# Approximate values from a learned model for known or invented materials

ML-r2SCANh run on Ge2Si (P43212) (remark: without LO-TO splitting) finished: highest optical phonon frequency at Γ = 416 cm-1
ML-r2SCAN0 run on Sc2Si4O11 (C2/c) (remark: without LO-TO splitting) finished: highest optical phonon frequency at Γ = 1210 cm-1